Neural-network predictions for possibly hypothetical materials (not simulated directly).

Calculations on glassy Si₀.₇₂Sr₀.₂₃Ta₀.₀₅O₁.₇₉ with an ML model of a learned potential yield a mass density of 3.08 g/cm3.

Calculations on glassy Ge₀.₅₂Ta₀.₄₁La₀.₀₇O₂.₁₇ with an ML model of a learned potential yield a mass density of 5.08 g/cm3.

With an ML model of a learned potential, we obtain for amorphous Si–Al–Sc–O–N (27.7 at.% Si, 7.3 at.% Al, 3.5 at.% Sc, 41.2 at.% O and 20.3 at.% N) a mass density of 2.74 g/cm3.

Calculations on amorphous Si73Al20Y7 oxynitride with 25% N with an ML model of a learned potential yield a mass density of 2.78 g/cm3.